Machine-learning estimates, not calculations

We ran ML-predicted HSE on a defect pair of a B-for-Mo substitution and a N-for-S substitution in 2H-MoS$_{2}$ (remark: shallow levels aren't counted) and found that its transition level above valence band (0/-1) is 0.37 eV.